compound, space group, case, theory, result
FrBa2SnS4Cl, "I4/mcm, tetragonal", at 300 K, ML-r2SCAN+rVV10, isotopically pure lattice thermal conductivity 1.0 W/(m·K)
NaRaIrH6, C2/c, at 300 K, ML-r2SCAN meta-GGA, isotopically pure lattice thermal conductivity 2.2 W/(m·K)
K2ZnS2, "Ibam, orthorhombic", at 300 K, ML-r2SCAN+rVV10, isotopically pure lattice thermal conductivity 1.8 W/(m·K)
ordered inverse spinel Mn2TiO4, -, temperature: 300, ML-r2SCAN meta-GGA, mean κ_lat at 300 K with no phonon–isotope scattering (r2SCAN phonon BTE) 7 W/(m·K)
Na2Zn4Mn2Ge4O15, "Imm2, orthorhombic", at 300 K, ML-r2SCAN+U, isotopically pure lattice thermal conductivity 4 W/(m·K)
Cs20Tl2Ga2SnSb12, "R3, rhombohedral", temperature: 300, ML-r2SCAN+rVV10, mean κ_lat at 300 K with no phonon–isotope scattering (r2SCAN phonon BTE) 0.24 W/(m·K)
Ba3LaGaTiO8, "Pc, monoclinic", temperature: 300, ML-r2SCAN meta-GGA, mean κ_lat at 300 K with no phonon–isotope scattering (r2SCAN phonon BTE) 1.2 W/(m·K)
Mg2AgMoO6, "P1, triclinic", at 300 K, ML-r2SCAN+U, isotopically pure lattice thermal conductivity 4 W/(m·K)
K4Ag4Ge19, "P-43n, cubic", temperature: 300, ML-r2SCAN meta-GGA, mean κ_lat at 300 K with no phonon–isotope scattering (r2SCAN phonon BTE) 1.6 W/(m·K)
SrCl2, Pnnm, at 300 K, ML-r2SCAN+rVV10, isotopically pure lattice thermal conductivity 1.7 W/(m·K)
Li2Zn2O3, "P21/c, monoclinic", -, ML-r2SCAN meta-GGA, mean κ_lat at 300 K with no phonon–isotope scattering (r2SCAN phonon BTE) 6 W/(m·K)
K2LiPO4, Cmc21, at 300 K, ML-r2SCAN meta-GGA, isotopically pure lattice thermal conductivity 1.3 W/(m·K)
BaMg2Bi2, "P-3m1, trigonal", -, ML-r2SCAN+rVV10, mean κ_lat at 300 K with no phonon–isotope scattering (r2SCAN phonon BTE) 6 W/(m·K)
Tl2Ca4Te5, P-3m1, at 300 K, ML-r2SCAN meta-GGA, isotopically pure lattice thermal conductivity 1.3 W/(m·K)
Ba3GaS4Br, "Pnma, orthorhombic", at 300 K, ML-r2SCAN+rVV10, isotopically pure lattice thermal conductivity 0.8 W/(m·K)
Cu6HfTaTe7I, R3m, temperature: 300, ML-r2SCAN+rVV10, mean κ_lat at 300 K with no phonon–isotope scattering (r2SCAN phonon BTE) 1.9 W/(m·K)